# Properties predicted by machine learning for possibly hypothetical materials

When tetragonal YPdZnSi2 (space group I-4m2) is calculated with ML-r2SCAN, the plasma frequency is 4.56 eV.
We ran ML-r2SCAN on SiHf (space group R-3m) and found that its plasma frequency is 3.46 eV.
We ran ML-r2SCAN on monoclinic Ba6Zn5Fe2Ir3Pt4 (space group C2/m) and found that its plasma frequency is 1.86 eV.
We ran ML-r2SCAN on trigonal Co4Si4Ni3Sn2Pd2 (space group P-3m1) and found that its plasma frequency is 4.31 eV.
When Si3Cr2Pt (space group P4/mmm) is calculated with ML-r2SCAN, the plasma frequency is 3.44 eV.
We ran ML-r²SCAN+rVV10 on TmSb (space group Fm-3m) and found that its plasma frequency is 2.45 eV.
We ran ML-r²SCAN+rVV10 on monoclinic Y4GeSb2Te (space group P2/m) and found that its plasma frequency is 2.03 eV.
When F2AuMo (space group Pmm2) is calculated with ML-r2SCAN, the plasma frequency is 5.15 eV.
When BaSc3AlGa7Pt9 (space group Pmc21) is calculated with ML-r2SCAN, the plasma frequency is 3.27 eV.
When tetragonal Sc4Rh3Cu (space group P4/mmm) is calculated with ML-r2SCAN, the plasma frequency is 4.53 eV.
We ran ML-r2SCAN on NiAu5 (space group C2/m) and found that its plasma frequency is 5.74 eV.
We ran ML-r2SCAN on tetragonal Fe4CoGa (space group P4/mmm) and found that its plasma frequency is 5.39 eV.
We ran ML-r²SCAN+rVV10 on ScAgBi2 (space group P4/nmm) and found that its plasma frequency is 4.63 eV.
We ran ML-r2SCAN on tetragonal Ca21TaCu7MoO8 (space group P4/mmm) and found that its plasma frequency is 2.04 eV.
We ran ML-r2SCAN on triclinic Y3ZnSb12 (space group P1) and found that its plasma frequency is 2.81 eV.
We ran ML-r2SCAN on monoclinic Hf4CrS (space group C2/m) and found that its plasma frequency is 2.36 eV.